Machine-learning estimates (not simulated directly):

orthorhombic RbMg3ZnAs3 [Pmm2]; ML-r2SCAN+SOC; valence spin splitting coefficient α: 0.177 eV Å
tetragonal LaO2 [P41212]; ML-r2SCAN+SOC; valence spin splitting coefficient α: 0.071 eV Å
tetragonal LaMg2ZnInAs4 [P41]; ML-r2SCAN+SOC; valence spin splitting coefficient α: 0.143 eV Å
monoclinic Ag2Si2O5 [P21/c]; ML-r2SCAN+SOC; valence spin splitting coefficient α: 0.000 eV Å
SrPb2GeS6 [R3]; ML-r2SCAN+SOC; valence spin splitting coefficient α: 0.193 eV Å
triclinic LaVSe2S2 [P-1]; ML-r2SCAN+SOC; valence spin splitting coefficient α: 0.000 eV Å
triclinic Na7Ta4Ge3N13 [P1]; ML-r2SCAN+SOC; valence spin splitting coefficient α: 0.092 eV Å
rhombohedral BaTeF6 [R-3m]; ML-r2SCAN+SOC; valence spin splitting coefficient α: 0.000 eV Å